Crystal  Theory  Remark  Refractive index at 633 nm
Al-La-O glass (cation ratio Al:La = 56:44)  ML-r2SCAN with HSE06's shift  a learned potential made the glass; this method failed a lab check  1.862
hafnium tungsten titanium oxide glass (Hf$_{0.69}$W$_{0.28}$Ti$_{0.03}$O$_{2.28}$)  ML-r2SCAN with HSE06's shift  a learned potential made the glass; this method failed a lab check  2.045
amorphous Si58B42 oxynitride with 60% N  ML-r2SCAN with HSE06's shift  a learned potential made the glass; this method failed a lab check  1.773
AlSiON glass (22.8 at.% Al, 16.5 at.% Si, 48 at.% O and 12.8 at.% N)  ML-r2SCAN with HSE06's shift  a learned potential made the glass; this method failed a lab check  1.704
amorphous Si77Hf16Mo7 oxide  ML-r2SCAN with HSE06's shift  a learned potential made the glass; this method failed a lab check  1.590
amorphous Si68Sr32 oxynitride with 15% N  ML-r2SCAN with HSE06's shift  a learned potential made the glass; this method failed a lab check  1.650
amorphous Hf50Nb43Zr7 oxide  ML-r2SCAN with HSE06's shift  a learned potential made the glass; this method failed a lab check  2.148
Sn-Si-O glass (cation ratio Sn:Si = 75:25)  ML-r2SCAN with HSE06's shift  a learned potential made the glass; this method failed a lab check  1.911
C-Si-H-O glass (23 at.% Si, 22 at.% H and 10 at.% O, balance C, density 2.338 g/cm³)  ML-r2SCAN with HSE06's shift  a learned potential made the glass; this method failed a lab check  2.351
amorphous Ta54Ti23Zr23 oxide  ML-r2SCAN with HSE06's shift  a learned potential made the glass; this method failed a lab check  2.187
niobium silicon oxide glass (Nb$_{0.95}$Si$_{0.05}$O$_{2.475}$)  ML-r2SCAN with HSE06's shift  a learned potential made the glass; this method failed a lab check  2.102
amorphous Si49Mg31B12N8 oxynitride with 68% N  ML-r2SCAN with HSE06's shift  a learned potential made the glass; this method failed a lab check  1.914